hexagonal YSi2(10-10) grown on cubic IrP3(100) / ML-r²SCAN+rVV10 (remark: this method failed a lab check) / interfacial work of separation: 2.03 J/m2
rhombohedral CaMgC2O6(10-14) grown on rhombohedral TlBiTe2(0001) / ML-r²SCAN+rVV10 (remark: this method failed a lab check) / interfacial work of separation: 0.22 J/m2
tetragonal Bi2O2Se(112) grown on tetragonal GeO2(100) / ML-r²SCAN+rVV10 (remark: this method failed a lab check) / interfacial work of separation: 0.38 J/m2
R-3m KYS2(10-14) on P63/mmc WS2(0001) / ML-r²SCAN+rVV10 (remark: this method failed a lab check) / interfacial work of separation: 0.34 J/m2
cubic KZnF3(110) grown on orthorhombic BaSiO3(001) / ML-r²SCAN+rVV10 (remark: this method failed a lab check) / interfacial work of separation: 0.79 J/m2
orthorhombic YAlO3(001) grown on orthorhombic NaAlF4(010) / ML-r²SCAN+rVV10 (remark: this method failed a lab check) / interfacial work of separation: 0.73 J/m2
cubic Th3P4(100) grown on cubic GaAs(100), lattice match 4 / ML-r²SCAN+rVV10 (remark: this method failed a lab check) / interfacial work of separation: 1.60 J/m2
cubic Pd(100) grown on rhombohedral PdCoO2(01-12) / ML-r²SCAN+rVV10 (remark: this method failed a lab check) / interfacial work of separation: 2.36 J/m2
orthorhombic Al2TiO5(011) grown on cubic Si(111) / ML-r²SCAN+rVV10 (remark: this method failed a lab check) / interfacial work of separation: 1.37 J/m2
tetragonal BaWO4(101) grown on tetragonal AlInAs2(001) [zincblende (100)] / ML-r²SCAN+rVV10 (remark: this method failed a lab check) / interfacial work of separation: 0.61 J/m2
tetragonal CuAl2(110) grown on tetragonal MgSiAs2(110) / ML-r²SCAN+rVV10 (remark: this method failed a lab check) / interfacial work of separation: 1.29 J/m2
cubic Cs2PbCl6(110) grown on monoclinic TaON(100) / ML-r²SCAN+rVV10 (remark: this method failed a lab check) / interfacial work of separation: 0.46 J/m2
cubic Nb3Te(111) grown on trigonal La2O3(01-11) / ML-r²SCAN+rVV10 (remark: this method failed a lab check) / interfacial work of separation: 1.77 J/m2
cubic Al(111) grown on orthorhombic Ba2ZnAs2(110) / ML-r²SCAN+rVV10 (remark: this method failed a lab check) / interfacial work of separation: 0.72 J/m2
Imm2 Cu2SnTe3(010) on Fm-3m CoSi2(111) / ML-r²SCAN+rVV10 (remark: this method failed a lab check) / interfacial work of separation: 1.10 J/m2
Pm-3m BaMoO3(100) on F-43m BAs(110) / ML-r²SCAN+rVV10 (remark: this method failed a lab check) / interfacial work of separation: 1.12 J/m2
rhombohedral TlSbTe2(10-14) grown on cubic AlAs(110) / ML-r²SCAN+rVV10 (remark: this method failed a lab check) / interfacial work of separation: 0.56 J/m2
P42/mnm MgF2(100) on Fm-3m BaS(100), fit 3 / ML-r²SCAN+rVV10 (remark: this method failed a lab check) / interfacial work of separation: 0.46 J/m2
Pnma PtSi(101) on P-3m1 SrMg2N2(10-11), fit 3 / ML-r²SCAN+rVV10 (remark: this method failed a lab check) / interfacial work of separation: 1.59 J/m2
hexagonal YSi2(10-10) grown on rhombohedral Ga2O3(01-12) / ML-r²SCAN+rVV10 (remark: this method failed a lab check) / interfacial work of separation: 1.49 J/m2
tetragonal TiAl(001) grown on cubic Au(111) / ML-r²SCAN+rVV10 (remark: this method failed a lab check) / interfacial work of separation: 4.44 J/m2
cubic LiZnN(110) grown on rhombohedral SrNiF6(11-20) / ML-r²SCAN+rVV10 (remark: this method failed a lab check) / interfacial work of separation: 1.88 J/m2
tetragonal AcOCl(001) grown on tetragonal CuGaS2(103) / ML-r²SCAN+rVV10 (remark: this method failed a lab check) / interfacial work of separation: 0.39 J/m2
cubic ZrRh3(110) grown on tetragonal CuInS2(110) / ML-r²SCAN+rVV10 (remark: this method failed a lab check) / interfacial work of separation: 2.80 J/m2
Imma BaAg2(011) on P63/mmc Zr3Al3C5(0001) / ML-r²SCAN+rVV10 (remark: this method failed a lab check) / interfacial work of separation: 1.45 J/m2
cubic LuMg(111) grown on orthorhombic AlInN2(010) [wurtzite (10-10)] / ML-r²SCAN+rVV10 (remark: this method failed a lab check) / interfacial work of separation: 3.40 J/m2
trigonal La2O2S(01-11) grown on orthorhombic V2MoO8(010) / ML-r²SCAN+rVV10 (remark: this method failed a lab check) / interfacial work of separation: 1.24 J/m2
P63/mmc Ti2AlC(0001) on Fm-3m CaSe(100) / ML-r²SCAN+rVV10 (remark: this method failed a lab check) / interfacial work of separation: 1.35 J/m2
orthorhombic Ta3S2(010) grown on orthorhombic Cu3Sn(021) / ML-r²SCAN+rVV10 (remark: this method failed a lab check) / interfacial work of separation: 0.59 J/m2
trigonal Sb2Te(0001) grown on hexagonal GaN(11-20) / ML-r²SCAN+rVV10 (remark: this method failed a lab check) / interfacial work of separation: 0.57 J/m2
cubic BN(110) grown on cubic Si(110), lattice match 2 / ML-r²SCAN+rVV10 (remark: this method failed a lab check) / interfacial work of separation: 1.28 J/m2
rhombohedral LaCuO2(01-12) grown on triclinic HfZrO4(001) [baddeleyite (001)] / ML-r²SCAN+rVV10 (remark: this method failed a lab check) / interfacial work of separation: 1.58 J/m2